Surrogate-model predictions

compound	theory	remark	result
orthorhombic LaYO3 (100) covered by monoclinic As2Se3 (010)	estimated r2SCAN+rVV10	-	work of separation per unit area 0.54 J/m^2
cubic BP (100) covered by tetragonal BaNb4O6 (001)	estimated r2SCAN+rVV10	this method failed a lab check: work of separation	work of separation per unit area 1.7 J/m^2
cubic CoSi (100) covered by cubic HfN (100)	estimated r2SCAN+rVV10	-	work of separation per unit area 3.22 J/m^2
cubic K2Te (111) covered by hexagonal NbN (10-10)	estimated r2SCAN+rVV10	this method failed a lab check: work of separation	work of separation per unit area 0.41 J/m^2
hexagonal AlN (10-10) covered by tetragonal CoPt (001)	estimated r2SCAN+rVV10	this method failed a lab check: work of separation	work of separation per unit area 2.59 J/m^2
Ir(111) on LiF(001) (rock salt structure)	estimated r2SCAN+rVV10	this method failed a lab check: a work of adhesion's change between two substrates	interface separation energy 0.47 J/m^2
monoclinic Bi2Ti4O11 (201) covered by trigonal HfSe2 (0001)	estimated r2SCAN+rVV10	-	work of separation per unit area 0.42 J/m^2
monoclinic HfS3 (001) covered by cubic Mg2Si (110)	estimated r2SCAN+rVV10	-	work of separation per unit area 0.82 J/m^2